Machine-learning estimates, not calculations

[surrogate r²SCAN+rVV10] TiO2(101) (I41/amd)/SnWO4(010) stack: work of separation = 0.37 J/m²
[surrogate r²SCAN+rVV10] C2/c LiTa3O8(110) on F-43m CdS(110): work of separation = 0.31 J/m²
[surrogate r²SCAN+rVV10] CuPd(110) on NiSi(011) (MnP structure) (remark: this method has passed no lab check, and failed one on pairs that react): work of separation = 3.56 J/m²
[surrogate r²SCAN+rVV10] IrSi(101)/Si(100) stack (remark: this method failed a lab check: work of separation): work of separation = 2.66 J/m²
[surrogate r²SCAN+rVV10] Cmcm ZrTe5(010) on P63mc CdBr2(0001) [4H polytype] (remark: this method failed a lab check: work of separation): work of separation = 0.18 J/m²
[surrogate r²SCAN+rVV10] ZrN(100)/LaSn3(111) stack: work of separation = 1.36 J/m²
[surrogate r²SCAN+rVV10] TiAl3(112)/SnWO4(010) stack (remark: this method failed a lab check: work of separation): work of separation = 0.91 J/m²
[surrogate r²SCAN+rVV10] P-3m1 Ti2O(10-10) on Pm-3m TiTc(100): work of separation = 6.09 J/m²
[surrogate r²SCAN+rVV10] P63/mmc Co(10-10) on Im-3m W(100): work of separation = 4.73 J/m²
[surrogate r²SCAN+rVV10] Hf5Ge3(10-10)/Fe(110) stack: work of separation = 4.34 J/m²
[surrogate r²SCAN+rVV10] LaCu2(10-11)/ScRh3(100) stack: work of separation = 3.73 J/m²
[surrogate r²SCAN+rVV10] Al4C3(0001)/BaPdS2(010) stack: work of separation = 0.82 J/m²